BiCoMgSr2 in P4/mmm was studied in ML-r2SCAN+rVV10, where its elastic constant (C33) equals 94 GPa.
Within ML-r²SCAN, Au2NiY8 in C2/m is found to have an elastic constant (C33) of 89 GPa.
Within ML-r²SCAN, Zn2Cu2La3P4 in Immm is found to have an elastic constant (C33) of 162 GPa.
LaSc3Co2Bi2Pd in P-3m1 was studied in ML-r²SCAN, where its elastic constant (C33) equals 120 GPa.
Within ML-r2SCAN+U, PbMn3(P2O7)2 in P21/c is found to have an elastic constant (C33) of 155 GPa.
Within ML-r²SCAN, TlCu4Se4 in I-42m is found to have an elastic constant (C33) of 85 GPa.
SrZn6Co7Ni4 in R3m was studied in ML-r²SCAN, where its elastic constant (C33) equals 229 GPa.
Within ML-r2SCAN+rVV10, CH3RbN2O in Pbca is found to have an elastic constant (C33) of 41 GPa.
(C2H5)4(P4O12) in P-1 was studied in ML-r2SCAN+rVV10, where its elastic constant (C33) equals 27 GPa.
IrRh3Ta2 in P63/mmc was studied in ML-r²SCAN, where its elastic constant (C33) equals 509 GPa.
Within ML-r²SCAN, Cu3CrBi2S2 in Cmm2 is found to have an elastic constant (C33) of 76 GPa.
Mn2RhNi in I-4m2 was studied in ML-r²SCAN, where its elastic constant (C33) equals 220 GPa.
Sn2MnLa in P-1 was studied in ML-r²SCAN, where its elastic constant (C33) equals 101 GPa.
IrMgTb4 in F-43m was studied in ML-r²SCAN, where its elastic constant (C33) equals 95 GPa.
Within ML-r²SCAN, Ni4Pd3TaLa2 in P21 is found to have an elastic constant (C33) of 179 GPa.
Co9In2Al in Cmce was studied in ML-r²SCAN, where its elastic constant (C33) equals 237 GPa.
Within ML-r2SCAN+U, MnSbO4 in I41md is found to have an elastic constant (C33) of 417 GPa.
Within ML-r2SCAN+rVV10, PbAl4BaCl16 in C2 is found to have an elastic constant (C33) of 24 GPa.
Within ML-r²SCAN, NiAuAl6 in P4/mmm is found to have an elastic constant (C33) of 176 GPa.
Pt12Ag3CdMg2Ca2 in P4/mbm was studied in ML-r²SCAN, where its elastic constant (C33) equals 216 GPa.
Ag2PSe4 in I-42m was studied in ML-r²SCAN, where its elastic constant (C33) equals 34 GPa.
Within ML-r²SCAN, TaCrSc6 in Cmmm is found to have an elastic constant (C33) of 105 GPa.
Ir4AlNi2Y4 in C2/m was studied in ML-r²SCAN, where its elastic constant (C33) equals 211 GPa.
Au3MoZn2 in P4/mmm was studied in ML-r²SCAN, where its elastic constant (C33) equals 177 GPa.